Rough figures, taken from calculations and perturbed at random.

Density functional theory with approximate r2SCAN+rVV10 with HSE06 band edges puts the φ_Bp for monolayer HfS2 on AuIn2(111) (remark: this method failed a lab check: a barrier's change between two contacts, against spectra) at about 2.2 eV.
The approximate r2SCAN number for the interface segregation energy with respect to a bulk-like site in InP of Cd substituting for Ga or In at the In0.5Ga0.5As/InP(001) interface (1.43×10¹⁴ per cm²) is -0.2 eV.
In this work, the binding energy of the complex for F_O^{1+} + V_Si^{0} -> (F_O-V_Si)^{1+} (energy cost of separating the pair) for F substituting for O adjacent to a Si monovacancy in sinoite (Si2N2O) (remark: the host may rearrange around F_O–v_Si(+1); v_Si can rearrange into a lower defect) at the approximate HSE06 level is 3.5 eV.
System: a phosphorene/PbFI heterobilayer (remark: this method failed a lab check: barrier for holes); functional: approximate r2SCAN+rVV10 with HSE06 band edges; band offset VBM(PbFI) − VBM(phosphorene): about -0.97 eV.
